Within ML-r2SCAN meta-GGA, the (10-11) surface of Fe6Ga2B (space group P63mc) is found to have a work function of 4.37 eV.

the Sr₂TiO₄(001) (K2NiF4 structure)–Ni(001) interface was studied in ML-r2SCAN+rVV10 with HSE06 band edges, where its electron barrier equals 0.56 eV.

Within ML-r2SCAN meta-GGA, Cr1 Pd5 Te1 (space group P4/mmm) is found to have a shear modulus of 45.9 GPa.

S2 Sr1 Zn1 (101̄0) (space group P6₃mc) was studied in ML-r2SCAN+rVV10, where its ionization energy equals 4.76 eV.

Within an ML model of the study of a defect (r2SCAN+rVV10, against HSE06's band edges), the H interstitial in Ba1 Cu1 Dy1 Se3 (space group Cmcm) (remark: further charges may be stable) is found to have a defect's formation energy in mid-gap, under the growth that favours it of 1.93 eV.

Within ML-HSEsol, ordered Mg₀.₅Zn₀.₅S (space group R3̄m) (remark: without LO-TO splitting) is found to have a top optical phonon of 346 cm-1.

Bi1 Cd3 Sb1 Sn1 (011̄5) (space group R3̄m) was studied in ML-RPBE, where its work function equals 4.01 eV.

Within an ML model of the study of a defect (r2SCAN, against HSE06's band edges, with one trapped carrier's self-interaction removed), a vanadium substitutional on Ga in Ga1 La1 O3 (space group Pnma) (remark: further charges may be stable) is found to have a defect's formation energy in mid-gap, under the growth that favours it of 0.13 eV.

Within ML-HSE06 hybrid DFT, the (010) surface of GaNb3O9 (space group P21/c) (from the bulk band edges) is found to have an ionization energy of 8.98 eV.

Within an ML model of the study of adsorption in HSE06 (starting from r2SCAN's structures), the (110) surface of WGa2 (space group Pnma) is found to have an adsorption energy of H by HSE06 of -0.60 eV.

Ce1 In1 La1 Na3 Se6 (space group C2/m) was studied in ML-HSE06 hybrid DFT, where its estimated band gap equals 1.88 eV.

Within ML-HSE06 hybrid DFT, N6 Si2 Sr5 (001) (space group C2/c) (from the bulk band edges) is found to have an ionization energy of 2.21 eV.